Machine-learning estimates for possibly hypothetical materials:

ML-r2SCAN+U+rVV10 and HSE06 run on rubidium plutonium fluoride Rb4PuF10 [C2/m] finished: electronic permittivity = 2.2
ML-HSE06 run on calcium molybdenum fluoride Ca2MoF8 [C2/m] finished: electronic permittivity = 2.3
ML-r2SCAN run on holmium oxyorthosilicate [P2_1/c] finished: electronic permittivity by r2SCAN = 3.5
ML-r2SCAN run on F4 Ge2 [P2_1/c] finished: electronic permittivity by r2SCAN = 2.9
ML-HSE06 run on magnesium ferrite [Cmcm] finished: electronic permittivity = 5.2
ML-r2SCAN run on Y6Si2Bi2S7O9 [P2/c] finished: electronic permittivity = 5.9
ML-HSE06 run on Mg5TeSe4 [R-3m] finished: electronic permittivity = 6.2
ML-r2SCAN run on silver copper gallium oxide AgCu7Ga8O16 [C2/m] finished: electronic permittivity by r2SCAN = 5.5
ML-r2SCANh run on La2 Mg1 O6 Si1 [R-3] finished: electronic permittivity = 4.1
ML-r2SCAN run on potassium barium tantalum oxide KBaTaO4 [I4mm] finished: electronic permittivity by r2SCAN = 3.9
ML-r2SCAN and PBEsol+U run on Si2OS3 [C2] finished: electronic permittivity = 4.1
ML-r2SCAN run on I1 O1 V1 [Pmmn] finished: electronic permittivity by r2SCAN = 5.6
ML-r2SCAN run on As1 In1 Li1 P29 Sr2 Zn3 [C2/c] finished: electronic permittivity = 9
ML-HSE06, on the structure from r2SCANh run on NaLiZn2As2 [I-42d] finished: electronic permittivity in HSE06 = 10
ML-r2SCAN run on CaGa2O4 [Fd-3m] finished: electronic permittivity by r2SCAN = 3.7
ML-r2SCAN run on Cl2 Sc2 Se1 Te1 [P2/c] finished: electronic permittivity by r2SCAN = 6.1